Surrogate-model predictions for materials that may not exist (not simulated directly)

Formula	Symmetry	Method	Optical permittivity ε_opt
FeNaO₆Ti₂	C2/c, #15	ML-HSE06	3.95